1. tetragonal F7KRb2Sr2 (space group I4/mmm): ML-r2SCAN meta-GGA energy separation to the next conduction band 1.28 eV
2. monoclinic CuGaO6Sc2Zn (space group P2/m): ML-r2SCAN meta-GGA energy separation to the next conduction band 0.87 eV
3. monoclinic KN2P (space group C2/c): ML-r2SCAN meta-GGA energy separation to the next conduction band 0.82 eV
4. triclinic CuS2Sc (space group P1): ML-r2SCAN meta-GGA energy separation to the next conduction band 0.38 eV
5. monoclinic CoGe2IrNb2 (space group Pm): ML-r2SCAN meta-GGA energy separation to the next conduction band 0.01 eV
6. Ba9B60O20 (space group C2): ML-r2SCAN meta-GGA energy separation to the next conduction band 0.57 eV
7. rhombohedral PbS8TlVW (space group R-3c): ML-r2SCAN+rVV10 energy separation to the next conduction band 0.05 eV
8. orthorhombic BeCl4Mg (space group Cmcm): ML-r2SCAN+rVV10 energy separation to the next conduction band 0.59 eV
9. monoclinic C3H14F2N2O13Se2Ce2 (space group P2_1): ML-r2SCAN+rVV10 energy separation to the next conduction band 0.00 eV
10. triclinic IO9ScV2 (space group P-1): ML-r2SCAN meta-GGA energy separation to the next conduction band 0.05 eV
11. orthorhombic Ag2BaS4Si (space group Pmn2_1): ML-r2SCAN meta-GGA energy separation to the next conduction band 0.73 eV
12. cubic Hf3S8Zn2 (space group P4_332): ML-r2SCAN meta-GGA energy separation to the next conduction band 0.25 eV
13. monoclinic F2NaTl (space group P2_1/m): ML-r2SCAN meta-GGA energy separation to the next conduction band 0.65 eV
14. orthorhombic C5H4BrNO (space group Fdd2): ML-r2SCAN+rVV10 energy separation to the next conduction band 0.00 eV
15. triclinic Li2Na2O4Ti (space group P-1): ML-r2SCAN meta-GGA energy separation to the next conduction band 0.85 eV
16. orthorhombic lanthanum dimolybdate (space group Pbcn): ML-r2SCAN meta-GGA energy separation to the next conduction band 0.00 eV
17. monoclinic Ca6NPSb2 (space group P2_1/c): ML-r2SCAN+rVV10 energy separation to the next conduction band 0.02 eV
18. tetragonal KNa2PSe4 (space group I-42m): ML-r2SCAN+rVV10 energy separation to the next conduction band 2.10 eV
19. monoclinic AgClHKO (space group P2_1/m): ML-r2SCAN meta-GGA energy separation to the next conduction band 2.01 eV
20. tetragonal Al7HO16Sr6 (space group I-42d): ML-r2SCAN meta-GGA energy separation to the next conduction band 1.14 eV
21. RbNaCuAs (space group P21/m): ML-r2SCAN+rVV10 energy separation to the next conduction band 0.48 eV
22. RbSrYCl6 (space group P312): ML-r2SCAN+rVV10 energy separation to the next conduction band 0.01 eV
23. Mg4V2O9 (space group Pm): ML-r2SCAN meta-GGA energy separation to the next conduction band 0.03 eV
24. monoclinic ordered Ca3As1.5Sb0.5 (space group P2_1/c): ML-r2SCAN+rVV10 energy separation to the next conduction band 0.12 eV